Neither calculated nor measured, every value below is a machine-learned model's estimate of what the named method would find. Some random noise has been added.

ML-predicted r2SCAN puts the segregation energy per atom (most stable interface position minus a position inside the semiconductor) for one Ru atom in an interstitial position at the buried interface of Pd5In3-covered Si(111) (remark: an idealized interface) at -2.04 eV.
For a system consisting of a single B interstitial next to a single Li interstitial in MgO (Fm-3m), the ML-predicted HSE06 pair binding strength (energy by which the neutral pair lies below its separate neutral constituents) is about 2.1 eV.
Using ML-predicted r2SCAN, we find that the relaxed adhesion energy (work per area to split the interface, minimized over which surface keeps the impurity) for a film of Au(001) on SnO2(100) (rutile structure) with 5.5e14 atoms/cm² of S at the interface (remark: not checked against measurements) is about 0.2 J/m2.
The entry for the amorphous SiO2/Si(001) interface with an extra Cu atom between lattice sites (remark: an idealized interface; a learned potential made the glass) records the ML-predicted r2SCAN best-site segregation energy as -0.29 eV.
The neutral-pair binding energy (positive when the pair is more stable than its separate neutral parts) obtained with ML-predicted HSE06 for Cd at a site normally held by Ge in the first coordination shell of a single In atom replacing Ge in SiGe, ordered as zinc blende (the real alloy is random) is about 0.3 eV.
For Zn at an interstitial site attached to a vacancy whose nearest neighbours include four Bi in silicon (remark: all defects neutral), the binding energy of the added interstitial at the ML-predicted HSE06 level of theory is about 1.56 eV.
The ML-predicted r2SCAN+rVV10 relaxed separation energy per unit area for the Ag(001)/Ta-ended Ta2AlC(0001) (211 MAX structure) boundary decorated with C impurities at 1.3e15 cm⁻² (remark: this method has passed no lab check, and failed one on pairs that react) is about 1.59 J/m².
Next is W2B(101) (CuAl2 structure) covered first with an amount of B equivalent to 1.38 ML and then with Sr(111) (remark: not checked against measurements), where ML-predicted r2SCAN puts the work of separation (relaxed separated slabs minus the joined interface, per unit area, with the impurity on its preferred side) at 2.4 J/m2.
